Surrogate-model predictions

ML-HSE06 predicts that the Li interstitial paired with Ag substituting for Hf at nearest-neighbour distance in monoclinic HfO2 (space group P21/c) has a binding energy of the neutral pair of 5.46 eV.
ML-estimated HSE06 predicts that yttrium migration by the interstitial mechanism in AlN (space group P63mc) (wurtzite, charge +3) has a migration barrier of 1.63 eV.
ML-HSE06 gives the nearest-neighbour configuration of Cl at a site normally held by C and a single Cl atom replacing C in 4H-SiC (space group P63mc) (remark: shallow levels aren't counted) a transition level above valence band (+2/+1) of 2.24 eV.
ML-HSE06 predicts that the Li_Zr substitutional defect as a nearest neighbour of one N atom in place of a host O atom in HfZrO4 (space group Pc) (an ordered alloy) (remark: shallow levels aren't counted) has a location of ε(+2/+1) above the valence band edge of 1.76 eV.
surrogate HSE06 gives Ni interstitial in the +1 charge state in GaN (space group P63mc) (wurtzite) a kinetic barrier to long-range diffusion of 0.81 eV.